Bi3BO6 (Cmc21), (010) slab by ML-RPBE → adsorption energy of N by RPBE 2.57 eV
NiCoSc (P-6m2) by ML-r2SCAN meta-GGA → plasma frequency 3.11 eV
Li2Y3AlIn2S10 (P2) by ML-r2SCAN meta-GGA (remark: without LO-TO splitting) → highest zone-center phonon frequency 445 cm-1
HfO2-ZrO2-Ta2O5 glass (41.1 mol% ZrO2 and 8.1 mol% Ta2O5, balance HfO2) by ML-r²SCAN+rVV10 (remark: a learned potential made the glass) → density 7.79 g/cm³
Pnna GeAsSe(001) on P3121 BaZnO2(01-12) by ML-r²SCAN+rVV10 with HSE06 band edges → valence offset (film less substrate) 0.48 eV
Al0.4375Ga0.5625N/HgO, (0001) orientation, at the in-plane lattice constant of GaN by ML-HSE06 + SOC (remark: this method failed a lab check) → electron barrier from the first layer into the second -1.58 eV
Mo/diamond(001) Schottky contact by ML-r2SCAN meta-GGA → interface energy 4.08 J/m²
ZrMo2 on GaN(10-10) by ML-r²SCAN with HSE06 band edges (remark: this method failed a lab check) → electron barrier 0.78 eV
PbHfO3/BiScO3, (001) orientation, at the in-plane lattice constant of Ba0.5Pb0.5SnO3 by an ML model of a dielectric-dependent hybrid + SOC (remark: this method failed a lab check) → hole barrier from the first layer into the second 0.13 eV
Al2PbS4 (I422) by ML-HSE06 hybrid DFT → predicted band gap 3.26 eV
B2O3-TiO2 glass (38.9 mol% B2O3, balance TiO2) by ML-r²SCAN with HSE06's shift (remark: a learned potential made the glass; this method failed a lab check) → predicted Tauc gap 4.32 eV
HfNi2Ga/CdSe(0001) Schottky contact by ML-r2SCAN meta-GGA → interface energy -0.10 J/m²
brookite-structured TiO2(110) covered by Co(0001) by ML-r²SCAN+rVV10 with HSE06 band edges → electron barrier 0.44 eV
W2Sr3S9 (C2/c), Sr vacancy hopping, ion charge: 2, path: the easiest by ML-HSE06 on a learned potential's paths → migration barrier 0.83 eV
Bi2MnS4 (C2/m), Mn on Bi's site, in the growth that favours it most by ML-r²SCAN+rVV10 with HSE06 band edges (remark: further charges may be stable) → formation energy with Fermi level in mid gap 0.25 eV
Cd3BeTe4 (I-42m), neutral vacant Te site, Te-rich conditions by ML-r²SCAN+rVV10 → formation energy 2.66 eV
Fm-3m Pd(111) on Pnma CuSbSe2(001) by ML-r²SCAN+rVV10 with HSE06 band edges (remark: this method failed a lab check) → electron barrier 0.54 eV
KIO3 (I4cm) by ML-r2SCAN meta-GGA → shear modulus 15.9 GPa
amorphous As64Zn27Sn9 oxide by ML-r²SCAN+rVV10 (remark: a learned potential made the glass) → formation energy -1.60 eV/atom
SrZnGe2N4 (I-4) by ML-r2SCAN meta-GGA → mean electron effective mass 0.235 m_e
CdSi2PbP4 (I-4) by ML-r²SCAN+rVV10 → bulk modulus 73 GPa
Ba4CaLaZn2Pd4 (P-62m) by ML-r2SCAN meta-GGA → predicted band gap 0.00 eV
Ga5ZnIn6 (Immm), (103) slab by ML-r2SCAN meta-GGA → adsorption energy of H2O by r2SCAN -0.21 eV
Zn5La3Sr2Sb10 (P4mm) by ML-r2SCAN meta-GGA → phonon-limited resistivity at 300 K 33.3 μΩ cm
Co(0001) on Sc2O3(110) (bixbyite structure) by ML-r²SCAN+rVV10 with HSE06 band edges → electron barrier 2.24 eV
Bi2NbTi8 (C2/m), (11-2) slab by ML-r2SCAN meta-GGA → surface energy 1.43 J/m2
Ni2LaCa (Amm2), (001) slab by ML-r2SCAN meta-GGA → surface energy 0.53 J/m2
Hg3Cs2I8 (Cm) by ML-HSE06 hybrid DFT → electronic permittivity 4.01
WZrSc (Cmcm) by ML-r2SCAN meta-GGA → plasma frequency 3.70 eV
Al2MnPu (Cmcm) by ML-r2SCAN meta-GGA → plasma frequency 2.35 eV
Rb3CsLi2Fe2F12 (R3m) by ML-r2SCAN meta-GGA → shear modulus 19.4 GPa
crystalline V3HfN4 on amorphous ZrO2 with 2 O/nm² between them by ML-r2SCAN meta-GGA (remark: a learned potential made the glass) → unrelaxed work of separation 3.40 J/m²